# Output of a DFT surrogate for known or invented materials

We ran ML-r²SCAN+rVV10 on a CuZn(110) coating on HfC(001) (rock salt structure) (remark: this method failed a lab check) and found that its interfacial work of separation is 2.17 J/m².

We ran ML-r²SCAN on Ba₂Er₇Al₂₈Ni₈Sn₃ [Cmme] (remark: 4f levels left out) and found that its predicted band gap is 0.00 eV.

When La₂ReO₄Cl₂ [Cmmm] is calculated with ML-r²SCAN+rVV10, the enthalpy of formation is -2.89 eV atom⁻¹.

We ran ML-r²SCAN on Sn₂P₂Se₅ [P-3m1] and found that its r2SCAN-calculated ε_inf is 25.9.

When Si₃BiO₇ [Cmcm] is calculated with ML-HSE06 with spin-orbit coupling where it matters, averaged at 300 K, over all directions, the average effective mass of holes with the HSE06 hybrid functional is 3.3 m_0.

We ran ML-r²SCAN on an amorphous SiO₂–HfO₂ dielectric stack incorporating an interlayer of boron oxide (remark: a learned potential made the glass; this method failed a lab check; the HfO2 is largely crystalline) and found that its Vth change is -0.140 V.

We ran ML-r²SCAN with HSE06 band edges on a Ti₃AlC₂ contact on diamond(110) (remark: this method failed a lab check) and found that its electron barrier height is 4.52 eV.

When a (11-20)-oriented surface of Nb [P6₃/mmc] is calculated with ML-r²SCAN, the work function φ is 4.15 eV.